Surrogate-model predictions for possibly hypothetical materials (not first-principles results)

1. SrGeP2O8 in Pbca: ML-HSE06, of the electrons alone, at long wavelengths n 1.649
2. K3PO4 in Pmn2_1: ML-DFT-HSE06 n 1.495
3. LaGaO3 in Pnma: ML-DFT-r2SCAN n 2.14
4. GaAs3S3O6 in P-1: ML-r2SCAN, of the electrons alone, at long wavelengths n 1.98
5. Ge2B2As4O13 in Pba2: ML-HSE06, of the electrons alone, at long wavelengths n 1.69
6. WAuCuO6 in P4_2nm: ML-DFT-HSE06 n 3.37
7. BiMg2VSe6 in Pnma: ML-DFT-HSE06 n 3.07
8. CrSbSe4O12 in P2_1/c: ML-DFT-HSE06 n 1.84